{"compound": "Ca3Y14Pu8P9O20", "space_group": "P-4", "method": "ML-r²SCAN", "interband ε2 (0.75 eV)": 7.3}